Surrogate-model predictions

Q: What does ML-estimated r2SCAN+rVV10 give for Pm-3m TiRu(111) on Pnma GaO2H(100) (remark: this method failed a lab check: work of separation)?
A: The work of separation is 1.73 J/m².

Q: What does ML-estimated r2SCAN+rVV10 give for a film of orthorhombic ScAlN2(010) [wurtzite (10-10)] on orthorhombic InI(001)?
A: The work of separation is 1.19 J/m².

Q: What does ML-estimated r2SCAN+rVV10 give for a film of cubic Ir(110) on monoclinic Pt3Si(11-1)?
A: The work of separation is 4.26 J/m².

Task: estimate the ML-estimated r2SCAN+rVV10 result for a film of orthorhombic Y3Ge4(001) on perovskite NdScO3(100) (remark: this method failed a lab check: work of separation).
Answer: work of separation 1.57 J/m²

Task: estimate the ML-estimated r2SCAN+rVV10 result for Pm-3m VIr3(110) on R-3m RbLaS2(0001) (remark: this method failed a lab check: work of separation).
Answer: work of separation 0.42 J/m²

Q: What does ML-estimated r2SCAN+rVV10 give for a film of cubic ZrRu(100) on hexagonal AuSn(10-11)?
A: The work of separation is 3.23 J/m².

Task: estimate the ML-estimated r2SCAN+rVV10 result for a film of tetragonal CoPt(001) on cubic Cs2PbCl6(111) (remark: this method failed a lab check: work of separation).
Answer: work of separation 1.95 J/m²

Q: What does ML-estimated r2SCAN+rVV10 give for a film of orthorhombic BeSiN2(010) on rhombohedral AlF3(01-12)?
A: The work of separation is 1.35 J/m².

Q: What does ML-estimated r2SCAN+rVV10 give for Pb(001) deposited on TiSi(001) (FeB type) (remark: this method has passed no lab check, and failed one on pairs that react)?
A: The work of separation is 1.35 J/m².

Task: estimate the ML-estimated r2SCAN+rVV10 result for a film of cubic SrZrO3(100) on orthorhombic PdP2O6(010).
Answer: work of separation 0.97 J/m²

Q: What does ML-estimated r2SCAN+rVV10 give for a film of rhombohedral RbLuS2(10-11) on tetragonal SmSF(001)?
A: The work of separation is 0.35 J/m².

Q: What does ML-estimated r2SCAN+rVV10 give for a film of NaCl-type ThGe(100) on orthorhombic Ti3B4(001)?
A: The work of separation is 2.14 J/m².

Task: estimate the ML-estimated r2SCAN+rVV10 result for Pm-3m HoRh(100) on Im-3m Li(100).
Answer: work of separation 2.43 J/m²

Task: estimate the ML-estimated r2SCAN+rVV10 result for a film of tetragonal TaP(001) on rhombohedral LaAlO3(01-12) (remark: this method failed a lab check: work of separation).
Answer: work of separation 1.96 J/m²

Task: estimate the ML-estimated r2SCAN+rVV10 result for La(111) deposited on TaN(11−20) (ε-TaN structure) (remark: this method has passed no lab check, and failed one on pairs that react).
Answer: work of separation 2.84 J/m²

Task: estimate the ML-estimated r2SCAN+rVV10 result for a film of cubic TaN(100) on cubic FeRh(111).
Answer: work of separation 2.5 J/m²

Q: What does ML-estimated r2SCAN+rVV10 give for a film of fcc Cu(100) on orthorhombic InPO4(011) (remark: this method failed a lab check: work of separation)?
A: The work of separation is 1.29 J/m².

Task: estimate the ML-estimated r2SCAN+rVV10 result for a film of cubic BaMoO3(100) on cubic BP(100) (remark: this method failed a lab check: work of separation).
Answer: work of separation 2.88 J/m²

Q: What does ML-estimated r2SCAN+rVV10 give for a film of antifluorite Ir2P(111) on orthorhombic Ca2SiO4(100) (remark: this method failed a lab check: work of separation)?
A: The work of separation is 0.83 J/m².

Q: What does ML-estimated r2SCAN+rVV10 give for a film of hexagonal WB2(0001) on rhombohedral Ba3Nb2O8(0001) (remark: this method failed a lab check: work of separation)?
A: The work of separation is 0.49 J/m².

Q: What does ML-estimated r2SCAN+rVV10 give for Im-3m W(110) on P6/mmm CoSn(0001)?
A: The work of separation is 5.15 J/m².

Task: estimate the ML-estimated r2SCAN+rVV10 result for a film of tetragonal PrOI(001) on cubic RbCl(100).
Answer: work of separation 0.15 J/m²

Q: What does ML-estimated r2SCAN+rVV10 give for Fm-3m Ag(111) on P63/mmc Lu(10-10)?
A: The work of separation is 2.65 J/m².

Task: estimate the ML-estimated r2SCAN+rVV10 result for a film of orthorhombic PdSi(011) on tetragonal MoO2(100).
Answer: work of separation 1.41 J/m²

Task: estimate the ML-estimated r2SCAN+rVV10 result for a film of tetragonal CaO2(001) on cubic Ar(100).
Answer: work of separation 0.1 J/m²

Q: What does ML-estimated r2SCAN+rVV10 give for Pb(111) deposited on BiOCl(001) (matlockite type) (remark: this method failed a lab check: a work of adhesion's change between two substrates)?
A: The work of separation is 0.33 J/m².

Task: estimate the ML-estimated r2SCAN+rVV10 result for Co(0001) deposited on GaN(10−10) (wurtzite type) (remark: this method failed its lab check).
Answer: work of separation 2.42 J/m²

Task: estimate the ML-estimated r2SCAN+rVV10 result for a film of trigonal CaMg2Bi2(0001) on half-Heusler LiZnP(110).
Answer: work of separation 0.94 J/m²

Q: What does ML-estimated r2SCAN+rVV10 give for a film of tetragonal Ta2B(101) on orthorhombic Sr2Ta2O7(010) (remark: this method failed a lab check: work of separation)?
A: The work of separation is 2.21 J/m².

Task: estimate the ML-estimated r2SCAN+rVV10 result for a film of hexagonal Tc(10-10) on tetragonal Ta2Ni(110).
Answer: work of separation 5.87 J/m²

Q: What does ML-estimated r2SCAN+rVV10 give for a film of orthorhombic Ge2ON2(110) on trigonal GeO2(10-10)?
A: The work of separation is 3.43 J/m².

Q: What does ML-estimated r2SCAN+rVV10 give for a film of cubic InP(110) on cubic CoO(100)?
A: The work of separation is 0.63 J/m².